Machine-learning estimates, not calculations

C replacing a W atom beside a C_Se substitution in 2H-WSe2 in P63/mmc was studied in estimated HSE06, where its binding energy (positive if they attract) (C_Se(0) + C_W(0) → C_Se–C_W(0)) equals 0.49 eV.
A single Co interstitial immediately neighbouring S on the O sublattice in monoclinic HfO2 in P21/c was studied in ML-HSE06, where its binding energy of the complex formed via S_O(0) + Co_i(-1) → S_O–Co_i(-1) equals 0.67 eV.
Y occupying one Zn site immediately neighbouring Y at a site normally held by In in InGaZnO4 in P2/m (an ordered alloy) was studied in ML-estimated HSE06, where its complex binding energy with E_F at the conduction band's bottom equals 0.08 eV.
The Mn interstitial as a nearest neighbour of the Ni interstitial in zinc-blende ZnTe was studied in ML-HSE06, where its equilibrium binding energy at mid-gap equals 0.33 eV.
Hf at a site normally held by Ge and the S_O substitutional defect on neighbouring sites in quartz-type GeO2 was studied in estimated HSE06, where its binding energy (positive if they attract) (Hf_Ge(0) + S_O(0) → Hf_Ge–S_O(0)) equals -0.24 eV.
Within surrogate HSE06, one H atom in an interstitial position next to Ti substituting for Si in ZrSiO4 in I41/amd (remark: shallow levels aren't counted) is found to have a E_C − ε(+1/-1) of 2.06 eV.
The Nb_Sc–V_Sc complex in the -1 charge state in Sc2O3 (bixbyite) was studied in ML-estimated HSE06, where its diffusion barrier equals 3.41 eV.
Within estimated r2SCAN, Ni_Ca–V_Ca pair, q = -1 in CaF2 (fluorite-type) is found to have a migration barrier of 2.16 eV.
The La_Mg-Sn_Mg pair in rock-salt MgO was studied in ML-predicted HSE06, where its binding energy in the neutral charge state equals 0.84 eV.
A copper atom at an interstitial site beside magnesium on the gallium site in zinc-blende GaP in F-43m was studied in ML-estimated HSE06, where its neutral complex dissociation energy equals 2.7 eV.
Within estimated r2SCAN, the Li interstitial, q = +1 in WS2 (bulk 2H) is found to have a long-range migration barrier of 0.6 eV.
Within estimated HSE06, the nearest-neighbour configuration of one Mn atom in place of a host Ge atom and substitutional N on the Ge site in diamond-cubic Ge is found to have an equilibrium binding energy at mid-gap of 1.41 eV.
The Ag_Si-O_Si complex in silicon was studied in estimated HSE06 (remark: shallow levels aren't counted), where its +1/0 thermodynamic level below the CBM equals 0.8 eV.
Within estimated HSE06, Mn on Si's site next to N on C's site in 4H-SiC is found to have a neutral complex dissociation energy of 2.86 eV.
A N atom occupying an O site paired with a Cl atom at an interstitial site in B4 ZnO was studied in surrogate HSE06 (remark: shallow levels aren't counted), where its ε(+4/+3) above the valence band maximum equals 0.04 eV.
The 1NN complex of the In_Al substitutional defect with Ca on the Al sublattice in rhombohedral perovskite LaAlO3 was studied in surrogate HSE06, where its binding energy of the pair in charge state +2 equals 0.06 eV.